BiGaO3/LaSc0.5Ga0.5O3 on LaScO3(001) by an ML model of a dielectric-dependent hybrid + spin-orbit coupling (remark: this method failed a lab check) -> conduction band discontinuity ΔE_c (positive if higher in the second layer) 2.52 eV
β-AlGa0.5In0.5O3/β-Al0.5In0.25Ga1.25O3 on β-Ga2O3(−201) by an ML model of a dielectric-dependent hybrid + spin-orbit coupling (remark: this method failed a lab check) -> conduction band discontinuity ΔE_c (positive if higher in the second layer) -0.03 eV